Surrogate-model predictions

With estimated r²SCAN+rVV10, we obtain for the Zn(0001)/TiO2-terminated SrTiO3(001) interface (remark: this method failed a lab check: a work of adhesion's change between two substrates) a work of separation of 0.69 J/m².
With estimated r²SCAN+rVV10, we obtain for Pb(111) on ZnO(10−10) (wurtzite structure) (remark: this method failed a lab check: a work of adhesion's change between two substrates) a work of separation of 0.77 J/m².
With estimated r²SCAN+rVV10, we obtain for MgPdF6(0001) (R-3) on a Bi2O2Se(103) (I4/mmm) substrate a work of separation of 0.92 J/m².
Calculations on R-3m RbDyS2(0001) on P-31m InSiTe3(0001) with estimated r²SCAN+rVV10 yield a work of separation of 0.28 J/m².
With estimated r²SCAN+rVV10, we obtain for P-6m2 WN(10-10) on R-3m KSmS2(10-14) (remark: this method failed a lab check: work of separation) a work of separation of 0.59 J/m².
With estimated r²SCAN+rVV10, we obtain for Mg(0001) on YB6(111) (calcium hexaboride structure) (remark: this method has passed no lab check, and failed one on pairs that react) a work of separation of 1.19 J/m².
With estimated r²SCAN+rVV10, we obtain for P6/mmm TaB2(0001) on P63mc GaN(11-20) (remark: this method failed a lab check: work of separation) a work of separation of 3.25 J/m².
Calculations on I4/mcm Fe2B(101) on P6/mmm YCu5(10-10) with estimated r²SCAN+rVV10 yield a work of separation of 3.13 J/m².